Estimated by a model fitted to DFT

[ML-predicted r²SCAN+rVV10] orthorhombic IrGe (001) deposited on orthorhombic PdSi (011): separation work = 3.39 J/m^2
[ML-predicted r²SCAN+rVV10] cubic CoSi2 (110) deposited on tetragonal Ca4As2O (001) (remark: this method failed a lab check: work of separation): separation work = 1.12 J/m^2